Estimates, from a fitted model

# ML-estimated elastic constant C44 [GPa]; ML-estimated α_L [10⁻⁶/K]; ML-estimated formation enthalpy [eV/atom]; ML-estimated thermal conductivity [W/mK]; ML-estimated Young's modulus [GPa]
Fe0.22Co0.78 = 121, 9.5, -0.05, 100, 200
Ir₃S₅ = 109, 6.6, -0.48, 20, 239
KTl₃ = 11.4, 35.4, -0.17, 21, 19.4
Ta₀.₄₁Se₀.₅₉ = 62, 12.1, -0.9, 2.2, 111
Zr₁.₈₃Al₁.₁₇ = 74, 10.3, -0.49, 10, 153
Y₀.₉₈Au₀.₀₂ = 24.5, 9.6, -0.11, 11, 62
Cs₂CeBr₆ = 6.1, 30.5, -2.1, 0.61, 16.8
Al₀.₇₆₈Ga₀.₀₃₂Co₆.₃₂W₀.₈₈ = 158, 10.9, -0.09, 20, 265
Ni0.972Pt0.028 = 126, 12.8, -0.02, 150, 219
Na₉Al₂As₂P₃ = 15.9, 25.4, -0.65, 1.5, 43.1
K₀.₉₈Rb₀.₀₂F = 12.0, 33.5, -3.0, 5.0, 41.1
NiAlCu₂ = 100, 15.1, -0.29, 110, 155
LiCdF₃ (#221) = 23.3, 19.2, -2.7, 2.9, 74
RbInO₂ = 39.7, 13.3, -1.8, 4.2, 126
Ge₃S₁₈W₂Mo₈Se₈ = 18.0, 8.4, -0.75, 9, 81
MgNb₄O₁₁ = 69, 6.3, -2.9, 2.4, 187
Ho₂FeSc₄Ge₂ = 48.8, 11.3, -0.65, 2.1, 116
CuRh = 119, 11.5, 0.03, 59, 188
Zn3Al2(SiO4)3 = 90, 6.3, -2.9, 3.9, 227
ZnAl₃Ni₃ = 77, 12.6, -0.53, 61, 196
ZnCd = 25.8, 30.4, -0.02, 100, 75
AlCu₃ (#221) = 92, 16.3, -0.18, 150, 119
Li6AsS5Cl = 18.1, 23.8, -1.2, 1.7, 39.3
Ag0.97Au0.03 = 46.2, 19.0, 0.00, 360, 86